Estimates for ideal, clean interfaces

cubic Pd(111)/hexagonal Co(0001) interface; ML-r2SCAN+rVV10; separation work 3.84 J/m2